These calculated values have been blurred a little, so none is exact

## 4H-SiC (P63mc, hexagonal), pair made of substitutional Al on the Si site and a C interstitial (Al_Si–C_i)
approximate HSE06 results
Eb for (Al_Si-C_i) (q = +3) formed from Al_Si (q = 0) + C_i (q = +2) + h⁺ (> 0 is attractive): 1.56 eV

## ferroelectric orthorhombic HfO2, pair made of substitutional Sr on the Hf site and substitutional Sr on the Hf site (Sr_Hf–Sr_Hf)
approximate HSE06 results
remark: the host may rearrange around Sr_Hf–Sr_Hf(+2); the host may rearrange around Sr_Hf(+1)
Eb for (Sr_Hf-Sr_Hf) (q = +2) formed from Sr_Hf (q = +1) + Sr_Hf (q = +1) (> 0 is attractive): -0.29 eV

## α-quartz SiO2 (P3221, trigonal), pair made of substitutional B on the Si site and interstitial K (B_Si–K_i)
approximate HSE06 results
remark: the host may rearrange around B_Si–K_i(-2); some electrons of B_Si–K_i(-2) may be the host's own
(0/2-) charge transition level above the VBM: 7.83 eV